| formula | space group | case | theory | remark | result |
|---|---|---|---|---|---|
| Cu1 Mn1 Sb1 Sn1 | Pmma | - | ML-DFT (r2SCAN) | - | N(E_F) 0.36 per eV per atom |
| Bi2GeO5 | Cmc21 | - | ML-DFT (r2SCAN) | - | longitudinal piezoelectric g constant maximised over direction 66 mV m/N |
| Be1 O4 Rh2 | R-3 | - | ML-DFT (r2SCAN) | - | zero-point vibrational energy (ZPVE) 85 meV/atom |
| P63/mmc Cr2AlC(10-10) on Pnma Cr3C(010), fit 2 | - | - | ML-r2SCAN+rVV10 | - | Φ(Cr₂AlC) − Φ(Cr₃C) -0.2 eV |
| In31 Nb1 P32 | P-43m | substitutional Cu on the In site | ML-r2SCAN, against HSE06's band edges | - | deepest defect level measured from the nearest band edge 0.42 eV |
| B12 Co3 Cr12 Ni1 | Cmcm | - | ML-DFT (r2SCAN) | - | elastic modulus c12 132 GPa |
| Na3 O11 Rb6 Si1 Tl3 | P2₁/c | - | ML-r2SCAN + spin-orbit coupling | - | linear spin-splitting coefficient of the conduction band 0.000 eV Å |
| Cu2 S1 Sn1 Te3 Zn1 | Cm | - | ML-r2SCAN+rVV10 | - | estimated hydrostatic deformation potential of the gap (dE_g/dlnV) -1.1 eV |
| Ga1 N1 Si1 Ti3 | P-3m1 | - | ML-DFT (r2SCAN) | - | lowest plasmon energy ħω_pl 16 eV |
| cubic FeNi₃(110) on top of orthorhombic YCrO₃(100), coincidence cell 2 | - | - | ML-r2SCAN+rVV10 with HSE06 band edges | this method failed a lab check | Schottky barrier to the valence band 2.6 eV |
| Ni1 Rh5 Ta1 V1 | P4/mmm | - | ML-DFT (r2SCAN) | - | J_s 0.09 T |
| Sr2CoGe2O7 | P-421m | - | ML-hybrid DFT (HSE06) | - | min(E_non-FM) − E_FM -2 meV per magnetic atom |
| Mo7 Ta5 | C2/m | - | ML-DFT (r2SCAN) | - | dip reflectivity R_dip 53 % |
| Ag2 Ga1 S4 Sc1 | I-4 | - | ML-r2SCAN+rVV10 | - | Young's modulus E 36 GPa |
| Ti7VSi8O28 | P21/c | - | ML-r2SCAN+U | - | vib. free energy (100 K) 89 meV/atom |
| Cr1 Ge2 Li1 O6 | C2/m | - | ML-r2SCAN+U shifted to the HSE06 gap | - | refractive index extrapolated to infinite wavelength 1.8 |
| Li₂SiO₃(100) covered by RuAl(110) | - | - | ML-r2SCAN+rVV10 | - | equilibrium interface separation d_eq 2.3 angstrom |
| Cu5 F4 O1 | P-3m1 | - | ML-DFT (r2SCAN) | - | minimum plasma frequency 0.3 eV |
| P42/mmc PtS(101) on P213 RuSi(110) | - | - | ML-r2SCAN+rVV10 | - | dipole-induced potential shift at the interface 0.0 eV |
| La3 Lu1 O6(40-1) slab | C2/m | from the bulk band edges | ML-DFT (r2SCAN) | - | electron affinity (EA) 0.9 eV |
| cubic RhSi(111) grown on orthorhombic ScAlN₂(100) [wurtzite (11-20)] | - | - | ML-r2SCAN+rVV10 | - | dipole-induced potential shift at the interface 1.7 eV |
| ScBiSb | Pmm2 | - | ML-DFT (r2SCAN) | - | inverse volume compressibility 62 GPa |
| K4Mn15S21 | C2/m | - | ML-DFT (r2SCAN) | probably metallic, and in good metals electrons carry most of the heat | minimal lattice thermal conductivity (k_min) 0.77 W m⁻¹ K⁻¹ |
| Ag1 Co1 Te2 | Pca2₁ | - | ML-r2SCAN+rVV10 | - | unsigned degree of spin polarisation at E_F 1 % |
| As1 Ca1 Cd1 H1 | R-3m | - | ML-DFT (r2SCAN) | - | electronic band gap at the r2SCAN level without SOC 1.4 eV |
| Cr2 Ga1 La1 Se6 | P2₁/m | at 300 kelvin | ML-DFT (r2SCAN) | - | lattice thermal diffusivity α_L 1.8 mm²/s |
| Ta2RhGe2 | P4/mbm | - | ML-DFT (r2SCAN) | - | dip reflectivity R_dip 47 % |
| In5 Mg4 Sc1 | P4/mmm | - | ML-DFT (r2SCAN) | - | (ρλ)_max (worst transport axis) 17 ×10⁻¹⁶ Ω m² |
| Ag2 Cd6 Co3 Hf3 Sc3 | Pm | - | ML-DFT (r2SCAN) | - | mass per unit volume 8.9 g/cc |
| Ga2 S1 Sr1 Te3 | P1 | - | ML-r2SCAN+rVV10 shifted to the HSE06 gap | - | linear absorption coefficient (direct transitions, 589 nm) 0 per μm |
| Ag2P2O5Cl2 | Pca21 | - | ML-r2SCAN+rVV10 | - | bulk/shear modulus ratio 3.3 |
| LaCeH2Se2 | P-6m2 | - | ML-DFT (r2SCAN) | - | vib. free energy (1000 K) -275 meV/atom |